# Output of a DFT surrogate for known or invented materials

Crystal & Symmetry & Functional & Remark & Predicted volumetric deformation potential of the energy gap [eV] \\
\hline
MgZnPtO4 & Imma & ML-r²SCAN & - & -1.6 \\
HoPtSb & F-43m & ML-r²SCAN & 4f levels left out & -7.5 \\
Li2CaSiSe4 & I222, orthorhombic & ML-r²SCAN+rVV10 & - & 3.1 \\
MoMnF6 & R-3, rhombohedral & ML-r²SCAN+U & - & 0.2 \\